Surrogate-model predictions

Task: estimate the surrogate HSE06 result for a nearest-neighbor pair of interstitial O and Te replacing a Ge atom in germanium.
Answer: binding energy with pair and constituents neutral 0.11 eV

Task: estimate the estimated HSE06 result for the complex formed by a substitutional Zr impurity at the Hf site and a vanadium interstitial defect in m-hafnium oxide.
Answer: binding energy (positive if they attract) (Zr_Hf(0) + vanadium_i(-1) → Zr_Hf–vanadium_i(-1)) 0.21 eV

Q: What does estimated HSE06 give for Si on Zn's site next to interstitial O in zinc-blende ZnSe (remark: shallow levels aren't counted)?
A: The transition level below conduction band (+2/0) is 0.51 eV.

Task: estimate the surrogate r2SCAN result for vacancy-mediated Zn diffusion in TaC [Fm-3m] (rock-salt, on Ta's site, paired with a vacancy of Ta).
Answer: migration energy 4.55 eV

Q: What does estimated HSE06 give for scandium on the magnesium site next to zinc replacing a magnesium atom in MgO [Fm-3m]?
A: The fixed-charge binding energy for Sc_Mg(+1) + Zn_Mg(0) → Sc_Mg–Zn_Mg(+1) is 0.09 eV.

Task: estimate the estimated HSE06 result for the Si_Ga-Cu_i complex in wurtzite GaN [P63mc].
Answer: association energy for Si_Ga(+1) + Cu_i(-1) → Si_Ga–Cu_i(0) 0.83 eV

Task: estimate the ML-estimated HSE06 result for the 1NN complex of the Ca_Ga substitutional defect with the Mg_Ga substitutional defect in zinc-blende GaAs.
Answer: pair binding energy at total charge -2 -0.33 eV

Task: estimate the surrogate HSE06 result for a complex of O substituting for F and the S-on-F substitution at nearest-neighbour separation in fluorite CaF2.
Answer: complex binding energy, O_F(-1) + S_F(0) → O_F–S_F(-1) 0.81 eV

Q: What does ML-predicted DFT (r2SCAN) give for interstitial vanadium diffusion in tin oxide (SnO$_{2}$) [P4$_{2}$/mnm, No. 136] (rutile, +1 charge state)?
A: The migration barrier is 1.04 eV.

Task: estimate the surrogate HSE06 result for Ag substituting for Cd next to interstitial O in zinc-blende CdTe (remark: shallow levels aren't counted).
Answer: transition level for +1/0 relative to the VBM 0.04 eV

Q: What does ML-estimated HSE06 give for the V_C defect with substitutional Ga on the C site as its nearest neighbour in diamond (remark: shallow levels aren't counted)?
A: The transition level above valence band (0/-1) is 1.46 eV.

Q: What does estimated HSE06 give for substitutional sulfur on the oxygen sublattice paired with zirconium in place of one aluminum atom in α-Al2O3 (remark: shallow levels aren't counted)?
A: The 0/-1 ionization level above the VBM is 7.09 eV.

Q: What does ML-predicted HSE06 give for Lu on Ga's site next to interstitial K in zinc-blende GaSb?
A: The energy released by the reaction Lu_Ga(0) + K_i(+1) → Lu_Ga–K_i(+1) is 0.11 eV.

Q: What does ML-HSE06 give for substitutional Ga on the N site with a single B vacancy as its nearest neighbour in c-BN?
A: The binding energy (positive if they attract) (Ga_N(-1) + v_B(-2) → Ga_N–v_B(-3)) is 3.49 eV.

Task: estimate the ML-predicted HSE06 result for a Si_Zn substitution paired with a Ni atom at an interstitial site in wurtzite ZnO.
Answer: binding energy for Si_Zn(+2) + Ni_i(0) → Si_Zn–Ni_i(+2) -0.08 eV

Q: What does ML-estimated r2SCAN give for migration of interstitial In in TiO2 [P42/mnm] (rutile, charge +1)?
A: The migration barrier is 1.23 eV.